{"formula": "Ti16Si2Ir2N9", "sg": "I4/m", "case": "(001) surface", "xc": "ML-r²SCAN", "surface energy [J m⁻²]": 1.78}
{"formula": "Cs9Sr2Au4Br3Cl6", "sg": "C2/m", "xc": "ML-r2SCAN+rVV10", "CBM effective mass [m₀]": 0.77}
{"formula": "NaYTe4", "sg": "P4/nbm", "xc": "ML-r²SCAN", "optical permittivity ε_opt": 10.0}
{"formula": "BiSiSbO6", "sg": "P-31c", "case": "Sb vacancy (VSb), in the growth limit that most favours this defect", "xc": "ML-r2SCAN with HSE06 band edges", "remark": "further charges may be stable", "E_form (EF at midgap) [eV]": 4.88}
{"formula": "K3Bi2O6", "sg": "P2", "xc": "ML-r²SCAN", "estimated E_gap [eV]": 0.53}
{"formula": "YWO3", "sg": "Pnma", "xc": "ML-r2SCAN+U", "modulus of elasticity in shear [GPa]": 65}
{"formula": "Lu2HgS4", "sg": "Fd-3m", "xc": "ML-HSE06", "estimated E_gap [eV]": 1.21}
{"formula": "cobalt containing dissolved boron at 500 kelvin", "xc": "ML-r²SCAN", "intergranular segregation free energy [eV]": -1.48}
{"formula": "nowackiite (Cu6Zn3As4S12)", "case": "N at the S position (NS)", "xc": "ML-DD-RSH-CAM", "remark": "further charges may be stable", "acceptor ionization energy (-/0) [eV]": 0.57}
{"formula": "In0.1875Ga0.8125As/GaAs0.3125P0.6875 on In0.5Al0.5As(001)", "xc": "ML-HSE06 + SOC", "remark": "this method failed a lab check", "Ev(In0.1875Ga0.8125As) - Ev(GaAs0.3125P0.6875) [eV]": 0.07}
{"formula": "ordered Ba0.5Ca1.5Sn0.5Ge0.5", "sg": "P-42m", "case": "Sc at the Ca position (ScCa), in the growth limit that most favours this defect", "xc": "ML-r2SCAN with HSE06 band edges", "remark": "further charges may be stable", "E_form (EF at midgap) [eV]": 0.33}
{"formula": "Mo2SiAs(11-24) surface", "sg": "P-6m2", "xc": "ML-r²SCAN", "surface energy [J m⁻²]": 2.20}
{"formula": "Sm3Al6Si2B27(111) surface", "sg": "Cmmm", "xc": "ML-r²SCAN", "surface energy [J m⁻²]": 1.82}
{"formula": "Rb4Fe3F10", "sg": "P2/m", "xc": "ML-r2SCAN+U", "modulus of elasticity in shear [GPa]": 20.8}
{"formula": "Na2TaWS10(010) surface", "sg": "P1", "xc": "ML-r²SCAN", "surface energy [J m⁻²]": 0.14}
{"formula": "TiNi on Si(001)", "xc": "ML-r²SCAN", "interfacial energy [J m⁻²]": -0.15}
{"formula": "MgGa3SiRh3", "sg": "I4/mmm", "xc": "ML-LDA", "estimated E_gap [eV]": 0.00}
{"formula": "Sc10Ti6Co4PtAu", "sg": "Amm2", "xc": "ML-r²SCAN", "room-temperature resistivity [uOhm cm]": 184}
{"formula": "SiC", "sg": "P6222", "case": "(11-20) surface", "xc": "ML-r²SCAN", "surface energy [J m⁻²]": 2.44}
{"formula": "Hf3TaSb4", "sg": "R3", "case": "(2-1-13) surface", "xc": "an ML model of the study of adsorption in HSE06+D4 (starting from r2SCAN's structures)", "HSE06+D4 adsorption energy of sulfur [eV]": -2.92}
{"formula": "amorphous Na70La30 oxynitride with 41% N", "xc": "ML-r2SCAN+rVV10", "remark": "a learned potential made the glass", "energy of formation [eV/atom]": -1.57}
{"formula": "largely disordered Tl3Ti–Al2O3 interface, with 4.5 interfacial O atoms per nm²", "xc": "ML-r²SCAN", "remark": "a learned potential made the glass; this method failed a lab check", "effective work function (EWF) [eV]": 4.29}
{"formula": "amorphous SiBMgOx (Si:B:Mg = 70:17:13)", "xc": "ML-r2SCAN+rVV10", "remark": "a learned potential made the glass", "elastic modulus [GPa]": 61}
{"formula": "potassium antimonide", "sg": "C2", "xc": "ML-r2SCAN+rVV10", "remark": "without LO-TO splitting", "highest phonon wavenumber at q = 0 (without LO–TO splitting) [cm⁻¹]": 127}
{"formula": "HgCd7Zn8Se8S8", "sg": "P1", "case": "Cd vacancy", "xc": "ML-r2SCAN with HSE06 band edges", "remark": "further charges may be stable", "acceptor ionization energy (-/0) [eV]": 0.67}
{"formula": "pyrite-type zinc fluoride", "xc": "ML-r²SCAN", "mean κ_lat at room temperature with no phonon–isotope scattering (r2SCAN phonon BTE) [W m-1 K-1]": 4.6}
{"formula": "Rb3ScHgTeCl7", "sg": "Cm", "xc": "ML-r2SCAN+rVV10", "effective mass of holes [m₀]": 3.9}
{"formula": "K4(NH2)2S(201) surface", "sg": "P4/mbm", "xc": "ML-r2SCAN+rVV10", "ionization potential [eV]": 2.65}
{"formula": "amorphous SiLaOx (Si:La = 73:27)", "xc": "an ML model of a learned potential", "specific mass [g/cm3]": 3.38}
{"formula": "Au(111) on Ta2O5(110) (B-type pentoxide structure)", "xc": "ML-r2SCAN+rVV10", "remark": "this method failed a lab check", "W_sep [J m⁻²]": 0.74}
{"formula": "amorphous InAlSnGaOx (In:Al:Sn:Ga = 41:28:25:6)", "xc": "ML-r2SCAN+rVV10", "remark": "a learned potential made the glass", "elastic modulus [GPa]": 123}
{"formula": "La2ZnS4", "sg": "Fd-3m", "xc": "ML-r2SCAN and r2SCAN+rVV10", "static relative permittivity": 15.8}